Estimates, from a fitted model

# ML-estimated static dielectric constant ε_s; ML-estimated high-frequency dielectric constant; ML-estimated Young's modulus [GPa]; ML-estimated bulk modulus [gigapascals]; ML-estimated melting point T_m [K]
La0.32Y0.68TaO2N | 32.6 6.5 263 177 2264
Sr3CrO6 | 12.0 4.1 72 66 1602
Sr5Zn2Ge6O19 | 8.9 2.9 100 90 1675
AgBaN | 22.0 9 64 57 1180
Ba2Hf2MgO7 | 21.2 3.9 213 148 2345
NaSb3O8 (space group C2/c) | 13.0 3.7 191 147 1507
InSCN | 9.4 4.3 28.9 22.7 716
Ba2Mg0.98Zn0.02TeO6 | 13.3 3.6 190 131 2013
TbCuO3 | 18.4 7.6 182 154 1713
ZnCs4I2O2 | 8.0 3.1 20.3 17.7 840
PbTi0.77Sn0.23O3 | 233 5.9 110 82 1332
NdTiNbO6 | 34.7 4.9 171 139 1992
Sr2Fe2Se5 | 17.4 9 44.6 41.4 1294
Li3Nb0.2V0.8O4 | 7.3 3.2 90 59 1272
DyZn3Ge3P7 | 13.9 11 111 74 1294
LiC4O3N2H4Br | 4.35 2.8 19.3 12.5 523
Na0.467K0.467Li0.066Nb0.9Ta0.1O3 | 63 4.4 137 113 1487
Sr3MgTa2O9 (space group Pm-3m) | 30.3 4.0 226 149 2358
BiNb0.3Ta0.7Cu0.007As0.006O4.022 | 69 5.7 130 98 1494
Ba2Mg0.98Zn0.02WO6 | 18.3 4.1 200 136 2211
Rb6Sm4Cd3Se6O30 | 9.9 3.0 66 52 1300
Ca2BaSi2Se7 | 11.5 5.5 47.5 37.3 1273
Ni4N6O13 (space group I-43m) | 5.4 3.3 68 46.4 748
Mg(SO3)2 | 5.4 2.5 49.4 27.2 705
Tm3ZrAg3Se2S6 | 18.0 7.3 72 65 1495
Ba2TaCeO6 | 32.9 4.2 149 127 2593
Zr0.95Hf0.05Cl4 | 5.8 3.3 18.9 11.9 630
SrHf0.2Ti0.8O3 | 205 5.1 258 164 2196
La2S2O | 19.3 5.7 94 82 1960
Ba1.96Sr0.04YbNbPr0.018O6.036 | 34.8 4.3 184 136 2523
La2(TiN2)3 | 54 10 249 161 2015
Nd0.15La0.85PO4 | 11.1 3.2 136 123 1785